Neural-network predictions for materials that may not exist (not first-principles results):

compound	symmetry	case	functional	remark	result
amorphous silicon boron aluminum oxide (Si0.68B0.18Al0.14O1.84)	-	-	ML-r2SCAN+rVV10	a learned potential made the glass	density 2.2 g/cm³
orthorhombic CsFeS3Y	Cmcm	(023) surface, from the bulk band edges	ML-DFT (r2SCAN)	-	ionization potential 4.0 eV